compound; space group; system; functional; remark; result
CaCuSn; C2/m; -; ML-HSE06; -; estimated band gap 0.00 eV
LaYO₃/NaSbO₃ heterojunction grown on Na₀.₅Ag₀.₅NbO₃(001); -; -; an ML model of a dielectric-dependent hybrid + SOC; this method failed a lab check; electron barrier from the first layer into the second -4.04 eV
TaGe2; P6222; (0001) surface; ML-r²SCAN; -; work function 4.38 eV
BaLaAgSeS₂; Cmcm, orthorhombic; Y_Ba defect, at the allowed chemical potentials that minimize its formation energy; ML-r²SCAN+rVV10 with HSE06 band edges; further charges may be stable; formation energy with Fermi level in mid gap 1.48 eV